LiMg2AgTeSe2 (Imm2, No. 44) by ML-r2SCAN meta-GGA → electron band mass 0.225 m_e
MnBiO4Cl (C2/m) by ML-r²SCAN+U → electron band mass 2.64 m_e
Ge5I5Br3O5F2 (C2, No. 5) by ML-r²SCAN+rVV10 → electron band mass 0.64 m_e
InMo4Se8 (F-43m, No. 216) by ML-r2SCAN meta-GGA → electron band mass 11.1 m_e
KCeNiSe3 (Cmcm) by ML-r2SCAN meta-GGA → electron band mass 10.7 m_e
C14Li20O2 (P422) by ML-r²SCAN+rVV10 → electron band mass 1.09 m_e
Ca3Ge2As4 (P21/c, No. 14) by ML-r2SCAN meta-GGA → electron band mass 0.54 m_e
Rb3BAs2 (Immm, No. 71) by ML-r²SCAN+rVV10 → electron band mass 0.55 m_e
Na4Th2MoWO12 (Imm2, No. 44) by ML-r2SCAN meta-GGA → electron band mass 4.2 m_e
Sr3As2F (C2/c, No. 15) by ML-r²SCAN+rVV10 → electron band mass 1.37 m_e
La5Bi3O12 (P212121, No. 19) by ML-r²SCAN+U → electron band mass 2.8 m_e
Co(C10H8P2)(C2O4) (C2, No. 5) by ML-r²SCAN+rVV10 → electron band mass 11.2 m_e
C12H12F3ZrO3S (P1, No. 1) by ML-r²SCAN+rVV10 → electron band mass 11.9 m_e
CaGa2SnO6 (R3, No. 146) by ML-r2SCAN meta-GGA → electron band mass 0.30 m_e
Na2CdTe2 (Ibam) by ML-r²SCAN+rVV10 → electron band mass 0.237 m_e
C8H12CuN2O8S2 (P21/c, No. 14) by ML-r2SCAN meta-GGA → electron band mass 22.0 m_e